Q: What does ML-r2SCAN meta-GGA give for the (10-10) face of Al4Ba15O21 in P31m?
A: The E_vac − E_VBM is 3.0 eV.

Q: What does ML-r2SCAN meta-GGA give for the (110) surface of Ag2SrAl2O2N2 in P42/m?
A: The E_vac − E_VBM is 3.5 eV.

Task: estimate the ML-r2SCAN meta-GGA result for the (110) face of BiAuRb2O4 in C2221.
Answer: E_vac − E_VBM 4.0 eV

Task: estimate the ML-r2SCAN meta-GGA result for the (116) face of NpPaLi2N4 in I-4m2.
Answer: E_vac − E_VBM 3.0 eV